{"formula": "amorphous Al2O3 with a largely disordered Au3Lu metal gate, with 4.5 O/nm² at the interface", "xc": "ML-DFT-r2SCAN", "remark": "a learned potential made the glass", "unrelaxed work of separation [J/m²]": 3.68}
{"formula": "cubic P3Al2C", "sg": "#213", "xc": "ML-DFT-r2SCAN", "plasma energy in r2SCAN [eV]": 2.00}
{"formula": "W", "sg": "Pm-3n", "case": "dilute S solute", "xc": "ML-DFT-r2SCAN", "heat of solution from its element [eV]": 2.31}
{"formula": "rhombohedral Al3InY2", "sg": "#166", "xc": "ML-DFT-r2SCAN", "plasma frequency [eV]": 4.16}
{"formula": "amorphous Y0.9Ta0.1O1.6 on monolayer MoS2", "xc": "ML-r2SCAN with hybrid band edges", "remark": "a learned potential made the glass; this method failed a lab check", "electron barrier [eV]": 3.40}
{"formula": "In0.0625Al0.0625Ga0.875N/AlN heterostructure on In0.3125Al0.6875N(0001)", "xc": "ML-HSE06 + SOC", "remark": "this method failed a lab check", "hole barrier from the first layer into the second [eV]": 0.48}
{"formula": "Cu(111)–MoSe2 monolayer interface", "xc": "ML-r2SCAN+rVV10", "unrelaxed work of separation [J/m²]": 0.91}
{"formula": "K4Y3SbSe8", "sg": "R-3m", "xc": "ML-r2SCAN+rVV10", "bulk modulus [GPa]": 42.5}
{"formula": "hexagonal Zn3SrN3", "sg": "#194", "case": "neutral missing nitrogen atom, N-rich", "xc": "ML-DFT-r2SCAN", "formation energy [eV]": -0.29}
{"formula": "cubic gallium nitride", "sg": "#216", "case": "missing gallium atom", "xc": "ML-r2SCAN with HSE06 band edges", "remark": "further charges may be stable", "transition level above valence band (+1/0) [eV]": 1.20}
{"formula": "trigonal BeF2(10-10) on B20 PdGa(100)", "xc": "ML-r2SCAN+rVV10", "remark": "this method failed a lab check", "work of separation [J/m²]": 0.74}
{"formula": "CsKPdPt2S4", "sg": "Fmmm", "xc": "ML-DFT-HSE06", "predicted band gap [eV]": 1.98}
{"formula": "tetragonal DyPtMgO6", "sg": "#102", "xc": "ML-DFT-r2SCAN", "plasma frequency [eV]": 0.63}
{"formula": "monolayer Bi2Te3 on ZrSiTe", "xc": "ML-r2SCAN+rVV10", "unrelaxed work of separation [J/m²]": 0.27}
{"formula": "monoclinic HfPd2O5", "sg": "#6", "xc": "ML-DFT-r2SCAN", "formation energy [eV per atom]": -1.66}
{"formula": "monoclinic Ru2Ir2Zr6MgY2", "sg": "#8", "xc": "ML-r2SCAN, from the Fermi surface", "mean plasma frequency [eV]": 2.27}
{"formula": "hexagonal PtCaAs", "sg": "#187", "case": "neutral missing platinum atom, Pt-rich", "xc": "ML-r2SCAN+rVV10", "formation energy [eV]": 1.22}
{"formula": "monoclinic Te4H6MnN8Al2", "sg": "#14", "xc": "ML-r2SCAN+rVV10", "bulk modulus [GPa]": 23.5}
{"formula": "tetragonal Pt12RhZn3", "sg": "#123", "xc": "ML-DFT-r2SCAN", "formation energy [eV per atom]": -0.28}
{"formula": "Ba2PtO4", "sg": "P42/mbc", "xc": "ML-DFT-r2SCAN", "mean lattice thermal conductivity with one isotope of each element at 300 K by the Boltzmann equation in r2SCAN [W/(m K)]": 2.74}
{"formula": "tetragonal Eu2AsO4", "sg": "#122", "xc": "ML-r2SCAN+U and HSE06", "static dielectric constant": 13.4}
{"formula": "MgS", "sg": "P63mc", "case": "Co on Mg's site", "xc": "ML-r2SCAN with HSE06 band edges", "remark": "further charges may be stable", "transition level above valence band (0/-1) [eV]": 3.86}
{"formula": "Fe(110)/rock salt-type KCl(001) interface", "xc": "ML-r2SCAN+rVV10 with HSE06 band edges", "electron barrier [eV]": 2.33}
{"formula": "cubic Pt4Co2Ti3", "sg": "#217", "xc": "ML-DFT-r2SCAN", "remark": "without LO-TO splitting", "highest zone-center phonon frequency [cm⁻¹]": 274}